These calculated values have been blurred a little, so none is exact

Q: What does approximate HSE06 give for an oxygen vacancy beside silicon at a hafnium site in polar orthorhombic HfO2?
A: The complex binding energy, Si_Hf(-2) + v_O(-2) → Si_Hf–v_O(-4) is 1.41 eV.